Machine-learning estimates, not calculations

According to surrogate r2SCAN+rVV10, hexagonal Cr<sub>2</sub>AlC(0001) on orthorhombic LaFeO<sub>3</sub>(110) (remark: this method failed a lab check: work of separation) has a work of separation W<sub>sep</sub> of 2.1 J m⁻².

According to surrogate r2SCAN+rVV10, D03-ordered Fe<sub>3</sub>Al(100) on fcc Cu(111) has a work of separation W<sub>sep</sub> of 3.14 J m⁻².

According to surrogate r2SCAN+rVV10, the interface between In(101) and 4H-structured SiC(10−10) (remark: this method failed its lab check) has a work of separation W<sub>sep</sub> of 2.12 J m⁻².

According to surrogate r2SCAN+rVV10, rhombohedral PtTe(0001) on rhombohedral Sr<sub>2</sub>NBr(0001) (remark: this method failed a lab check: work of separation) has a work of separation W<sub>sep</sub> of 0.26 J m⁻².

At the surrogate r2SCAN+rVV10 level, hexagonal WN(0001) on hexagonal WC(10-10) shows a work of separation W<sub>sep</sub> of 6.28 J m⁻².

At the surrogate r2SCAN+rVV10 level, I4/mcm Co2B(101) on Cmcm TaB(001) shows a work of separation W<sub>sep</sub> of 4.21 J m⁻².

According to surrogate r2SCAN+rVV10, cubic LaMg(110) on tetragonal Ti<sub>5</sub>Se<sub>4</sub>(100) has a work of separation W<sub>sep</sub> of 1.23 J m⁻².

At the surrogate r2SCAN+rVV10 level, cubic BaMoO<sub>3</sub>(100) on trigonal Ag<sub>2</sub>F(10-10) shows a work of separation W<sub>sep</sub> of 1.89 J m⁻².

According to surrogate r2SCAN+rVV10, orthorhombic perovskite NaMgF<sub>3</sub>(101) on cubic ZnS(100) has a work of separation W<sub>sep</sub> of 0.76 J m⁻².

At the surrogate r2SCAN+rVV10 level, antifluorite Na<sub>2</sub>Te(110) on rhombohedral KSmS<sub>2</sub>(10-14) shows a work of separation W<sub>sep</sub> of 0.36 J m⁻².

According to surrogate r2SCAN+rVV10, tetragonal NbPd<sub>3</sub>(112) on hcp Er(10-10) has a work of separation W<sub>sep</sub> of 3.54 J m⁻².

According to surrogate r2SCAN+rVV10, tetragonal Zr<sub>9</sub>S<sub>2</sub>(101) on cubic Sr<sub>3</sub>SnO(100) has a work of separation W<sub>sep</sub> of 1.91 J m⁻².

At the surrogate r2SCAN+rVV10 level, P63/mmc TiSe(10-10) on Pm-3m LiTl(100) shows a work of separation W<sub>sep</sub> of 0.95 J m⁻².

According to surrogate r2SCAN+rVV10, the interface between Pt<sub>3</sub>Sn(111) and PtSi(011) (remark: this method has passed no lab check, and failed one on pairs that react) has a work of separation W<sub>sep</sub> of 2.95 J m⁻².

According to surrogate r2SCAN+rVV10, Ta(110) on RhSi(110) (FeSi structure) (remark: this method has passed no lab check, and failed one on pairs that react) has a work of separation W<sub>sep</sub> of 4.2 J m⁻².

At the surrogate r2SCAN+rVV10 level, D03-ordered Fe<sub>3</sub>Al(110) on cubic Cu<sub>3</sub>TaSe<sub>4</sub>(110) (remark: this method failed a lab check: work of separation) shows a work of separation W<sub>sep</sub> of 1.43 J m⁻².

At the surrogate r2SCAN+rVV10 level, cubic Pd<sub>16</sub>S<sub>7</sub>(110) on cubic CdTe(110) (remark: this method failed a lab check: work of separation) shows a work of separation W<sub>sep</sub> of 1.48 J m⁻².

According to surrogate r2SCAN+rVV10, I-43d Y2C3(110) on Fm-3m RbH(110) (remark: this method failed a lab check: work of separation) has a work of separation W<sub>sep</sub> of 1 J m⁻².

At the surrogate r2SCAN+rVV10 level, 413 MAX phase AlTi<sub>4</sub>N<sub>3</sub>(0001) on face-centered cubic Ag(110) shows a work of separation W<sub>sep</sub> of 3.03 J m⁻².

According to surrogate r2SCAN+rVV10, the interface between Pb(111) and Y<sub>2</sub>Si<sub>2</sub>O<sub>7</sub>(110) (remark: this method failed a lab check: a work of adhesion's change between two substrates) has a work of separation W<sub>sep</sub> of 0.46 J m⁻².

At the surrogate r2SCAN+rVV10 level, the interface between Rh(001) and Pd<sub>2</sub>Si(10−11) (remark: this method has passed no lab check, and failed one on pairs that react) shows a work of separation W<sub>sep</sub> of 3.8 J m⁻².

At the surrogate r2SCAN+rVV10 level, Fd-3m LaPt2(111) on R-3 NaBiO3(0001) (remark: this method failed a lab check: work of separation) shows a work of separation W<sub>sep</sub> of 3.45 J m⁻².

According to surrogate r2SCAN+rVV10, P63/mmc Ti(10-11) on I4/mmm Ba2HfS4(110) (remark: this method failed a lab check: work of separation) has a work of separation W<sub>sep</sub> of 2.12 J m⁻².

At the surrogate r2SCAN+rVV10 level, cubic LiBr(110) on tetragonal ZnGeP<sub>2</sub>(110) shows a work of separation W<sub>sep</sub> of 0.62 J m⁻².

According to surrogate r2SCAN+rVV10, P-31m CaSb2O6(10-12) on Pmc21 AlGaN2(100) [wurtzite (11-20)] has a work of separation W<sub>sep</sub> of 2.31 J m⁻².

At the surrogate r2SCAN+rVV10 level, trigonal TiSe<sub>2</sub>(0001) on SiC(111)B [F-43m] (remark: this method failed a lab check: work of separation) shows a work of separation W<sub>sep</sub> of 0.86 J m⁻².

At the surrogate r2SCAN+rVV10 level, Pm-3m Sc3InN(110) on F-43m InSb(110) (remark: this method failed a lab check: work of separation) shows a work of separation W<sub>sep</sub> of 1.95 J m⁻².

At the surrogate r2SCAN+rVV10 level, hexagonal ZrB<sub>2</sub>(0001) on Fe2P-type Pd<sub>2</sub>Si(11-21) shows a work of separation W<sub>sep</sub> of 4.13 J m⁻².

According to surrogate r2SCAN+rVV10, tetragonal Ta<sub>2</sub>Ni(110) on trigonal CaCd<sub>2</sub>As<sub>2</sub>(10-11) (remark: this method failed a lab check: work of separation) has a work of separation W<sub>sep</sub> of 2.53 J m⁻².

According to surrogate r2SCAN+rVV10, hexagonal WB<sub>2</sub>(0001) on monoclinic ZrTe<sub>3</sub>(001) has a work of separation W<sub>sep</sub> of 1.95 J m⁻².

According to surrogate r2SCAN+rVV10, P63/mmc Zr3Al3C5(0001) on P-3m1 TiTe2(0001) has a work of separation W<sub>sep</sub> of 1.44 J m⁻².

At the surrogate r2SCAN+rVV10 level, Fm-3m ScSe(100) on I41/amd TaBO4(110) (remark: this method failed a lab check: work of separation) shows a work of separation W<sub>sep</sub> of 1.17 J m⁻².